Predictions of a model fitted to DFT for possibly hypothetical materials (not simulated directly):

ErSb on AlGaAs2(110) / ML-r2SCAN / interface energy per unit area: 0.45 J m⁻²
Ba2Co(BO3)2 (C2/m) / ML-r2SCAN+U / formation energy from the elements: -2.75 eV/atom
Cu (001) on VN (001) / ML-r2SCAN+rVV10 (remark: this method failed a lab check) / ideal work of separation: 1.88 J m⁻²
a-CaO-La2O3-MgO (molar ratio 58.1:16.3:25.6) / ML-r2SCAN+rVV10 (remark: a learned potential made the glass) / formation energy relative to the pure elements: -3.15 eV/atom